In place of calculations or measurements, all entries below give a machine-learned model's estimate of what the named method would yield. Some random noise has been added.

If you need the relaxed film-substrate work of separation for Ga(010) deposited over a sheet density of 1.1e15 B atoms per cm² on TiSi(001) (FeB structure) (remark: this method has passed no lab check, and failed one on pairs that react), ML-estimated r2SCAN+rVV10 gives 2.0 J/m2.
Evaluating the bulk-to-interface segregation energy for interstitial vanadium in the interfacial region of Ti3Au (relaxed from COD 1510314)/Si(001) (remark: an idealized interface) with ML-estimated r2SCAN gives about -2.08 eV.
Applied to a layer of Co(0001) on a substrate of N-ended δ-MoN-type MoN(11-20) with a sheet density of 8.1e14 O atoms per cm² sandwiched between them (remark: this method has passed no lab check, and failed one on pairs that react), ML-estimated r2SCAN+rVV10 gives the interfacial work of separation as 1.08 J/m².
At the ML-estimated r2SCAN level, the segregation energy for substitutional Zn on the Si site at the Si(001) face beneath a layer of PdGa (remark: an idealized interface) is -1.66 eV.
In the ML-estimated r2SCAN description of Y3Si5 on SiGe(001) with the Al_i defect at the interface (remark: an idealized interface), the interfacial dopant segregation energy is -2.40 eV.
ML-estimated r2SCAN predicts the best-site segregation energy for a single Mg atom replacing Si at the Si(110) face beneath a layer of Hf2Au (remark: an idealized interface) to be -2.8 eV.
Method: ML-estimated r2SCAN; property: interfacial segregation energy (energy at the preferred interface site, taking the semiconductor interior as zero); structure: N at a site normally held by Si at the interface of Ni2In3 on Si(001) (remark: an idealized interface); value: -2.1 eV.
The pair dissociation energy (energy needed to split the neutral pair into isolated neutral defects) that ML-estimated HSE06 assigns to a single vacancy as a nearest neighbour of a substitutional Ni atom in Ge is about 1.1 eV.
With the ML-estimated HSE06 functional, the binding energy (drop in energy from two distant neutral defects to one neutral pair) for Ag substituting for Sc next to a single Ta interstitial in Sc2O3 works out to 7.60 eV.
Within ML-estimated HSE06, the defect-pair binding energy (all species neutral, positive for attraction) for the 1NN complex of one H atom in an interstitial position with interstitial Ag in ZnTe (F-43m) comes to 0.9 eV.
For a vacancy whose nearest neighbours include two Te and one Se in silicon, the total binding energy (neutral cluster relative to all its separate neutral parts, positive if bound) at the ML-estimated HSE06 level of theory is about 8.12 eV.
For substitutional Zn at the boundary between Ge(110) and a film of AuGa (remark: an idealized interface), ML-estimated r2SCAN gives the best-site segregation energy (interface minus semiconductor interior) as -0.67 eV.
Based on ML-estimated r2SCAN, the segregation energy (final minus initial energy as the dopant leaves the semiconductor interior for the best interface site) for an interface between alpha-FeSi2 and Si(001) containing a single N atom replacing Si (remark: an idealized interface) is estimated at about -0.68 eV.
Next is the Cu(001)/polar orthorhombic hafnia-type HfO2(110) stack with B at 0.58 monolayer coverage between the layers (remark: this method failed a lab check: a work of adhesion's change between two substrates), where ML-estimated r2SCAN+rVV10 puts the separation energy per unit area (after relaxation, impurity kept on the side that minimizes the energy) at 1.6 J/m².
With exchange and correlation described by ML-estimated HSE06, the neutral-pair binding energy for a single N interstitial as a nearest neighbour of the W_Si substitutional defect in Si is 2.04 eV.
